Machine-learning estimates, not calculations

film of monoclinic ZrTe₃(001) on cubic V₃Sb(110) / ML-r2SCAN+rVV10 / work of separation 2.95 J/m²
Pnma ZrPtGe(101) on Fm-3m Au(111) / ML-r2SCAN+rVV10 / work of separation 2.53 J/m²
film of cubic Pd(111) on orthorhombic Pd₃B(110) / ML-r2SCAN+rVV10 / work of separation 3.67 J/m²
Fm-3m TaC(100) on Pm-3n V3Si(100) / ML-r2SCAN+rVV10 / work of separation 2.99 J/m²